ML-r2SCAN+rVV10 predicts that the (20-1) facet of Bi2CdO4 in C2/m has an ionization potential of 5.25 eV. ML-r²SCAN predicts that SnAl2O4 in Ama2 has an electronic permittivity of 3.40. ML-r2SCAN+rVV10 predicts that the (001) facet of Sr2CsB3Se10 in P4_2mc has an ionization potential of 4.60 eV. ML-r2SCAN+rVV10 gives C14H12Mo2O4 in P21/c a hole mass of 10.4 m_e. ML-r2SCAN+rVV10 gives the (01-12) facet of silver indium disulfide in R-3m an ionization potential of 5.93 eV. ML-r2SCAN+rVV10 gives C15H18ClF2PS in C2 a hole mass of 11.2 m_e. an ML model of a dielectric-dependent hybrid+SOC gives a β-Al0.75In0.5Ga0.75O3/β-Al0.25In0.25Ga1.5O3 heterostructure, (010) orientation, at the in-plane lattice constant of β-Ga2O3 (remark: this method failed a lab check) an electron barrier from the first layer into the second of 0.03 eV. ML-r²SCAN predicts that HfO2 covered by Ta3Bi (remark: a learned potential made the glass; this method failed a lab check) has an effective work function of 3.99 eV. ML-r2SCAN+rVV10 gives amorphous Zr38Hf33Al29 oxynitride with 28% N (remark: a learned potential made the glass) a formation energy of -2.96 eV/atom. ML-r²SCAN gives non-crystalline Co68Ta11B21 (remark: a learned potential made the glass) a formation energy of -0.02 eV/atom. ML-r²SCAN gives the (001) facet of VNb2TaSe8 in P-1 a work function of 5.50 eV. ML-r²SCAN gives Hg2Ta3Sc2C4 in P-3m1 a shear modulus of 81 GPa. ML-r2SCAN+rVV10 predicts that Ga31Sb44P17Se8 glass (remark: a learned potential made the glass) has a Young's modulus of 49.2 GPa. ML-r2SCAN with hybrid band edges gives a film of Zr0.9Sn0.1O2 on 4H-SiC (remark: a learned potential made the glass; this method failed a lab check) an electron barrier of 0.15 eV. ML-r²SCAN gives Al6Ba4O13 in P4_2/nnm an electronic permittivity by r2SCAN of 3.02. ML-HSE gives VCa3NaN4 in P-1 an estimated band gap of 2.95 eV. ML-HSE predicts that Sn2As2Se6 in Pc has an electronic permittivity of 9.7. ML-r²SCAN gives the (10-12) facet of Be3Ti2Ge in P6_3/mmc a surface energy of 2.20 J/m². ML-r2SCAN+rVV10 on a learned potential's paths predicts that Te vacancy hopping in dibismuth tritelluride in R-3m (ion charge: -2, path: the easiest) has a migration barrier of 1.16 eV. ML-r²SCAN gives VNi12Ge3 in P4/mmm a shear modulus of 102 GPa. ML-r2SCAN+rVV10 gives TlRb4F5 in I4/m a mean electron effective mass of 0.98 electron masses. ML-r2SCAN+rVV10 predicts that monolayer BiOI on Tl(0001) has a unrelaxed work of separation of 0.36 J/m². ML-r²SCAN gives the (010) surface of RbGdW2O8 in Pbcn a surface energy of 0.31 J/m². ML-r2SCAN+rVV10 predicts that bilayer TaOsS4 (remark: this method failed a lab check) has a work of separation of 0.362 J/m².